Na2Pb2Ge2O7 [#75] was studied in ML-r²SCAN, where its rigidity modulus equals 27 GPa.
Pd3Cu2In intermetallic [#65] was studied in ML-r²SCAN, where its estimated VBM–CBM gap equals 0.0 eV.
Within ML-HSE, AlFeGeRh3O8 [P63/mmc] is found to have an estimated VBM–CBM gap of 1.6 eV.
Within ML-r²SCAN, non-crystalline Sn0.54Ta0.43In0.03O2.2 (remark: a learned potential made the glass) is found to have an ε_s of 16.
a (001)-oriented TlBaBTeO6 surface [#4] was studied in ML-r2SCAN+rVV10, where its valence band maximum below the vacuum level equals 5.5 eV.
Within ML-r2SCAN+rVV10, Cu2HgSiTe4(110) (I-42m) on alumina(0001) (R-3c) (remark: this method failed a lab check) is found to have an interface separation energy of 0.6 J/m2.
a film of trichromium silicide on H-terminated diamond(110) was studied in ML-r2SCAN with HSE06 band edges (remark: this method failed a lab check), where its Schottky barrier height for electrons equals 4.9 eV.
copper zirconium oxide (Cu3ZrO5) [#14] was studied in ML-r²SCAN, where its hole eff. mass equals 5 mₑ.
Within ML-HSE06 + spin-orbit coupling, In0.4375Ga0.5625As/In0.1875Al0.8125As0.125P0.875 on GaAs(001) (remark: this method failed a lab check) is found to have a CBM of In0.1875Al0.8125As0.125P0.875 relative to In0.4375Ga0.5625As of 0.3 eV.
Within ML-r²SCAN, the (0001) surface plane of Ta2Nb intermetallic [#164] is found to have a surface formation energy of 2.7 J/m2.
magnesium scandium niobium nitride (MgScNb2N5) [#10] was studied in ML-r²SCAN, where its hole eff. mass equals 0.7 mₑ.
Within ML-r2SCAN+rVV10, lithium(110) (Im-3m) on magnesium heptaboride (011) (Imma) (remark: this method failed a lab check) is found to have an interface separation energy of 2.5 J/m2.